compound	space group	method	shear modulus G [GPa]
La5Y3In19Si2Pd3	C2	ML-r2SCAN+rVV10	36
hexagonal YPtBa	P$\bar{6}$2m, hexagonal	ML-DFT (r2SCAN)	13
NbRhO4	Cmmm	ML-DFT (r2SCAN)	88
rhombohedral sodium orthophosphate	R3c, rhombohedral	ML-DFT (r2SCAN)	27
triclinic C$_{18}$H$_{12}$F$_4$	P$\bar{1}$, triclinic	ML-r2SCAN+rVV10	4.8
trigonal Al$_{11}$S$_{16}$	P3$_1$, trigonal	ML-DFT (r2SCAN)	25
rhombohedral Cs$_3$La$_2$Cu$_3$Ru$_8$O$_{24}$	R3m, rhombohedral	ML-DFT (r2SCAN)	57
orthorhombic erbium ultraphosphate	Pnma, orthorhombic	ML-DFT (r2SCAN)	39